ML-DFT (r2SCAN) gives La$_{2}$Y$_{2}$Al$_{6}$PdPt in #12 an elastic constant (C33) of 143 GPa.
ML-DFT (r2SCAN) predicts that ZrNiAs$_{2}$ in #129 has an elastic constant (C33) of 215 GPa.